Values estimated by a neural network for real and hypothetical materials (not calculations).

ML-r2SCAN run on melt-quenched amorphous CoZrP (atomic ratio Co:Zr:P = 72:9:19) (remark: a learned potential made the glass; the modulus is about 15% above a fully relaxed glass's) finished: E = 161 GPa
ML-r²SCAN+rVV10 run on glassy Zn–Sn–P–O (12.9 at.% Zn, 11.8 at.% Sn, 11.1 at.% P and 64.2 at.% O) (remark: a learned potential made the glass) finished: E = 85 GPa
ML-r²SCAN+rVV10 run on glassy GaAsSe (atomic ratio Ga:As:Se = 13:19:68) (remark: a learned potential made the glass) finished: E = 18.1 GPa
ML-r²SCAN+rVV10 run on glassy Hf–B–La–O (15.5 at.% Hf, 14.4 at.% B, 7 at.% La and 63.1 at.% O) (remark: a learned potential made the glass) finished: E = 96 GPa
ML-r²SCAN+rVV10 run on glassy InSe (atomic ratio In:Se = 28:72) (remark: a learned potential made the glass) finished: E = 25.9 GPa
ML-r²SCAN+rVV10 run on glassy Zn–Si–Mg–O (37.9 at.% Zn, 6.5 at.% Si, 2.3 at.% Mg and 53.3 at.% O) (remark: a learned potential made the glass) finished: E = 88 GPa
ML-r²SCAN+rVV10 run on amorphous Ni41Al39Hf11Zr9 oxynitride with 15% N (remark: a learned potential made the glass) finished: E = 138 GPa
ML-r²SCAN+rVV10 run on amorphous Al69Zn14Hf10Sr7 oxide (remark: a learned potential made the glass) finished: E = 131 GPa
ML-r²SCAN+rVV10 run on glassy Si–Nb–O (24.7 at.% Si, 7.4 at.% Nb and 67.9 at.% O) (remark: a learned potential made the glass) finished: E = 59 GPa
ML-r²SCAN+rVV10 run on amorphous Ag49Te51 (remark: a learned potential made the glass) finished: E = 34.4 GPa
ML-r²SCAN+rVV10 run on glassy Si–Al–O (29.9 at.% Si, 4.1 at.% Al and 66 at.% O) (remark: a learned potential made the glass) finished: E = 72 GPa
ML-r2SCAN run on melt-quenched amorphous ZnLa (atomic ratio Zn:La = 73:27) (remark: a learned potential made the glass; the modulus is about 15% above a fully relaxed glass's) finished: E = 52.6 GPa
ML-r²SCAN+rVV10 run on glassy Na–Hf–Ti–O (22.8 at.% Na, 17 at.% Hf, 4.9 at.% Ti and 55.3 at.% O) (remark: a learned potential made the glass) finished: E = 76 GPa
ML-r²SCAN+rVV10 run on glassy Si–La–Ta–Ge–O (20.1 at.% Si, 5 at.% La, 4.3 at.% Ta, 4 at.% Ge and 66.6 at.% O) (remark: a learned potential made the glass) finished: E = 65 GPa
ML-r²SCAN+rVV10 run on glassy Y–La–Hf–O (31.3 at.% Y, 6.3 at.% La, 2 at.% Hf and 60.4 at.% O) (remark: a learned potential made the glass) finished: E = 106 GPa
ML-r²SCAN+rVV10 run on glassy Al–Hf–La–O (19.4 at.% Al, 10.2 at.% Hf, 8.3 at.% La and 62 at.% O) (remark: a learned potential made the glass) finished: E = 121 GPa
ML-r²SCAN+rVV10 run on amorphous Ni50Mo44Ti6 oxide (remark: a learned potential made the glass) finished: E = 66 GPa
ML-r²SCAN+rVV10 run on glassy Hf–Ta–Sc–O (17 at.% Hf, 12.9 at.% Ta, 1.6 at.% Sc and 68.6 at.% O) (remark: a learned potential made the glass) finished: E = 125 GPa
ML-r²SCAN+rVV10 run on melt-quenched amorphous SrTiSb (atomic ratio Sr:Ti:Sb = 57:23:20) (remark: a learned potential made the glass) finished: E = 27.2 GPa
ML-r2SCAN run on melt-quenched amorphous FeNbP (atomic ratio Fe:Nb:P = 67:15:18) (remark: a learned potential made the glass; the modulus is about 15% above a fully relaxed glass's) finished: E = 150 GPa
ML-r²SCAN+rVV10 run on glassy GeSbS (atomic ratio Ge:Sb:S = 18:3:79) (remark: a learned potential made the glass) finished: E = 11.7 GPa
ML-r²SCAN+rVV10 run on glassy Ti–K–Al–O (22.1 at.% Ti, 11.7 at.% K, 6.4 at.% Al and 59.8 at.% O) (remark: a learned potential made the glass) finished: E = 68 GPa
ML-r²SCAN+rVV10 run on glassy Al–Si–O (19.8 at.% Al, 16.8 at.% Si and 63.4 at.% O) (remark: a learned potential made the glass) finished: E = 97 GPa
ML-r²SCAN+rVV10 run on glassy Si–Ca–Al–O–N (23.3 at.% Si, 13.6 at.% Ca, 3.2 at.% Al, 49.7 at.% O and 10.2 at.% N) (remark: a learned potential made the glass) finished: E = 89 GPa
ML-r²SCAN+rVV10 run on glassy B–Si–Te–O–N (21 at.% B, 16.9 at.% Si, 3.3 at.% Te, 33 at.% O and 25.9 at.% N) (remark: a learned potential made the glass) finished: E = 86 GPa
ML-r²SCAN+rVV10 run on glassy Ta–W–O (21 at.% Ta, 6.6 at.% W and 72.4 at.% O) (remark: a learned potential made the glass) finished: E = 71 GPa
ML-r2SCAN run on amorphous B42Ta34Cu15V9 (remark: a learned potential made the glass; the modulus is about 15% above a fully relaxed glass's) finished: E = 234 GPa
ML-r²SCAN+rVV10 run on glassy InGeSbSe (atomic ratio In:Ge:Sb:Se = 7:23:24:46) (remark: a learned potential made the glass) finished: E = 28.4 GPa
ML-r²SCAN+rVV10 run on glassy Ta–Ba–O (21.8 at.% Ta, 11.8 at.% Ba and 66.4 at.% O) (remark: a learned potential made the glass) finished: E = 62 GPa
ML-r²SCAN+rVV10 run on glassy Si–Ta–O (28.8 at.% Si, 3.9 at.% Ta and 67.3 at.% O) (remark: a learned potential made the glass) finished: E = 67 GPa
ML-r²SCAN+rVV10 run on amorphous Si51B40Zn9 oxide (remark: a learned potential made the glass) finished: E = 44.3 GPa
ML-r²SCAN+rVV10 run on amorphous Si62Al38 oxynitride with 42% N (remark: a learned potential made the glass) finished: E = 165 GPa